Output of a DFT surrogate for possibly hypothetical materials (not calculations)

ML-r²SCAN+rVV10 with HSE06 band edges gives the P-3m1 lanthanum oxide (0001)/I-42d copper gallium sulfide (110) heterojunction a valence offset (film less substrate) of -1.88 eV.
ML-r²SCAN+rVV10 with HSE06 band edges predicts that the Pnna bismuth niobate (010)/R-3 antimony triiodide (10-11) heterojunction has a valence offset (film less substrate) of -0.45 eV.